Cs2Ce(PO4)2 (I41/amd) | ML-r2SCAN | shear modulus 25 GPa
Sc2SiAu (P4/mmm) | ML-r2SCAN | shear modulus 43 GPa